Calculated results with some random noise added

A-La2O3, fluorine–aluminum complex (F_O–Al_La) by approximate DFT-HSE06 (remark: a level of Al_La–F_O(-1) may be missing; a level of F_O(0) may be missing) → binding energy (positive if they attract) (Al_La(-1) + F_O(0) → Al_La–F_O(-1)) 0.34 eV
alpha-GaN, vacancy–scandium complex (V_N–Sc_Ga) by approximate DFT-HSE06 → binding energy (positive if they attract) (between neutral defects) 1.27 eV
quartz (SiO2) (No. 154), hydrogen–carbon complex (H_i–C_O) by approximate DFT-HSE06 → binding energy (positive if they attract) (Fermi level at the conduction band's bottom) -0.5 eV
HfZrO4 (Pc), Ga on Hf's site next to Y on Zr's site, an ordered alloy by approximate DFT-HSE06 (remark: the host may rearrange around Ga_Hf–Y_Zr(+1); the host may rearrange around Ga_Hf(+1)) → binding energy (positive if they attract) (Ga_Hf(+1) + Y_Zr(0) → Ga_Hf–Y_Zr(+1)) 1.67 eV
tetragonal SrTiO3 (No. 140), hydrogen–vacancy complex (H_i–V_Ti) by approximate DFT-HSE06 (remark: sensitive to the host's soft mode; the perfect host can distort, which the reference lacks; the host may rearrange around v_Ti–H_i(+1); the host may rearrange around v_Ti(0); v_Ti can rearrange into a lower defect) → binding energy (positive if they attract) (v_Ti(0) + H_i(+1) → v_Ti–H_i(+1)) 0.93 eV
InGaZnO4 (P2/m), Li on Zn's site next to W on In's site, an ordered alloy by approximate DFT-HSE06 (remark: W_In(+3) may not be converged) → binding energy (positive if they attract) (Fermi level at mid-gap) 1.27 eV
cubic GaSb, zinc–zinc complex (Zn_Ga–Zn_Ga) by approximate DFT-HSE06 → binding energy (positive if they attract) (Zn_Ga(-1) + Zn_Ga(-1) → Zn_Ga–Zn_Ga(-2)) -0.51 eV
B4 ZnO, fluorine–silver complex (F_O–Ag_Zn) by approximate DFT-HSE06 → binding energy (positive if they attract) (Fermi level at the conduction band's bottom) 0.95 eV
α-Al2O3, zinc–nitrogen complex (Zn_Al–N_O) by approximate DFT-HSE06 → binding energy (positive if they attract) (between neutral defects) 1.25 eV
bixbyite In2O3 (No. 206), fluorine–gallium complex (F_i–Ga_In) by approximate DFT-HSE06 (remark: Ga_In–F_i can rearrange into a lower defect; F_i can rearrange into a lower defect) → binding energy (positive if they attract) (Ga_In(0) + F_i(0) → Ga_In–F_i(0)) 0.15 eV
2H-MoS2 (P63/mmc), C on S's site next to Cl on S's site by approximate DFT-HSE06 → binding energy (positive if they attract) (C_S(-1) + Cl_S(0) → C_S–Cl_S(-1)) 0.8 eV
rutile SnO2 (P42/mnm), In on Sn's site next to Zn on Sn's site by approximate DFT-HSE06 (remark: the host may rearrange around In_Sn–Zn_Sn(0)) → binding energy (positive if they attract) (between neutral defects) 1.51 eV
HfO2 (No. 29), strontium–nitrogen complex (Sr_Hf–N_O) by approximate DFT-HSE06 → binding energy (positive if they attract) (N_O(+3) + Sr_Hf(-1) → N_O–Sr_Hf(+2)) 2.01 eV
sinoite (Si2N2O), vacancy–boron complex (V_O–B_Si) by approximate DFT-HSE06 → binding energy (positive if they attract) (between neutral defects) 2.93 eV
hexagonal BN, boron–boron complex (B_N–B_N) by approximate DFT-HSE06 → binding energy (positive if they attract) (B_N(-1) + B_N(0) → B_N–B_N(-1)) 2.36 eV
sphalerite ZnSe, vacancy–indium complex (V_Zn–In_Zn) by approximate DFT-HSE06 → binding energy (positive if they attract) (Fermi level at the conduction band's bottom) 0.76 eV